Please note that all values here are machine-learned estimates of the indicated method's results, not actual calculations or measurements. Some random noise has been added.

In the case of an interface holding 4.2 atoms/nm² of C between Zn (0001) and LiGaO2 (100) (β-NaFeO2 structure) (remark: not checked against measurements), the relaxed work of separation (impurity left on the energetically preferred surface) from ML-r²SCAN is 0.97 J/m^2.
The pair binding energy (neutral pair from neutral constituents, positive = bound) that ML-HSE assigns to an O_i-O_Si pair in zinc-blende SiGe (an ordered alloy) is 1.9 eV.
With exchange and correlation described by ML-HSE, the binding energy (neutral pair from neutral constituents, energy cost of separating the pair) for a pair made of Na in an interstitial position and La substituting for Ge in zinc-blende GeSi (long-range-ordered alloy) is 2.2 eV.
For the full dissociation energy (cost of separating the cluster into a vacancy and individual dopants, all neutral) for a single C2B2V defect in silicon-I, the ML-HSE value is 2.1 eV.
With ML-HSE, the Eb (positive = bound) for neutral defects for a nickel dopant on a nitrogen site paired with an oxygen-site vacancy (NiN–VO) in sinoite (disilicon dinitride oxide) is about 2.39 eV.
According to ML-HSE, the binding energy (positive if they attract) (between neutral defects) for the Te–Co complex (Te<sub>O</sub>–Co<sub>Zr</sub>) in ZrSiO<sub>4</sub> (I4<sub>1</sub>/amd, no. 141) equals 3.80 eV.
The defect binding energy (pair and separate parts all uncharged, positive means bound) that ML-HSE assigns to a defect pair in ML MoSe2 with a single S atom replacing Se next to a single Ta adatom is about 0.32 eV.
For an interstitial Ni atom at the boundary between Si (100) and a film of Rh3Se8 (remark: an idealized interface), ML-r²SCAN gives the dopant segregation energy (best interface site relative to the semiconductor interior, negative if the interface is preferred) as about -0.55 eV.
The ML-r²SCAN result for the interfacial segregation energy of the Al-on-Ge substitution at the plane of contact between Ni2Si and Ge (100) (remark: an idealized interface) is about -0.69 eV.
With exchange and correlation described by ML-HSE, the pair binding energy (energy of the isolated neutral defects minus that of the neutral pair) for an extra Co atom on the monolayer as a nearest neighbour of a single H atom replacing S in ML WS2 is 1.65 eV.
For an interstitial Li atom at an interface site in the Pb/Si (111) stack (remark: an idealized interface), ML-r²SCAN gives the best-site segregation energy as -0.53 eV.
ML-HSE binding energy (neutral defects, energy cost of separating the pair) for Zn on Ge's site next to interstitial vanadium in diamond-cubic Ge (Fd-3m): 1.63 eV.
Modelling an overlayer of Sn (100) on V-terminated SrVO3 (001) (cubic perovskite structure) with 2.7 N atoms per square nanometre at the buried interface (remark: this method has passed no lab check, and failed one on pairs that react) with ML-r2SCAN+rVV10, one finds that the relaxed work of separation (cost per unit area of detaching the film, with the impurity on the more favourable face) is 1.09 J/m^2.
For a Zn–Hf defect pair (Zn_i–Hf_Zr) in ZrSiO4 (I4_1/amd), the pair binding energy (neutral defects, positive if bound) at the ML-HSE level of theory is 1.07 eV.
We report the ML-r²SCAN bulk-to-interface segregation energy for a single Zn interstitial at the interface that Ge (100) forms with NiSi2 (remark: an idealized interface) as -2.8 eV.
Entry for an interstitial Ni atom in the interfacial region of ErS (relaxed from COD 1527342)/Si (111) (remark: an idealized interface): ML-r²SCAN solute segregation energy (energy with the dopant at its preferred interface site less that with it in the semiconductor) = -1.1 eV.
For the binding energy of the complex (neutral defects, energy released on pairing) of the P(Sn)–Va(Sn) pair in α-SnO, ML-HSE yields 1.20 eV.
If you need the pair binding energy for neutral pair from neutral constituents (energy released on pairing) for Na on Ti's site next to interstitial N in tetragonal SrTiO3 (I4/mcm), ML-HSE gives about 1.6 eV.
